Estimates, from a fitted model

Table. ML-estimated thermal conductivity [W m⁻¹ K⁻¹].
SnC (tin carbide) is 161
Ba2GdAl2F13 is 1.93
SrSnTe4Ag2 is 0.471
NdFe4Sn12 is 7.1
CsTlTe2 is 0.452
Ce2SeO4 is 2.15
NaIn5Te8 is 0.92
GaSiSe3 (space group P-31m) is 2.16
Ag5Sb2Mo2S6Br11 is 0.325
AlAs0.11Sb0.89 is 18.8
Rb3Bi2I6Cl3 is 0.236
LiY0.44Lu0.56F4 is 4.15
Ag3PS3.7Se0.3 is 0.278
La2Hf0.77Zr1.23O7 is 1.64
SrPH6CNO5 (space group P21/c) is 0.86
Ca4ErAl3O10 is 2.14
Zn0.9Mg0.1Se (space group P63mc) is 4.53
Ca3AlAs3 (space group Cmce) is 1.92
Zr0.86Y0.14O1.926 is 2.25
AgRhSe2 is 1.25
Cu0.646Rb0.034Ag0.3InTe2 is 1.37
Ga2CoAs is 12.5
K2WO3 is 3.32
GaSiTe3 is 1.06
K2Zn2Te3 is 1.02
Rb2LaAs2 (space group I4/mmm) is 1.08
Sm3GaS6 is 1.42
BeCl5Na3 is 1.28
CuNi0.9Sn1.1Se4 is 1.17
SrFPbYS3 is 1.17
RbEu(NiAs)4 is 12.3
LaAg2SbSe is 0.86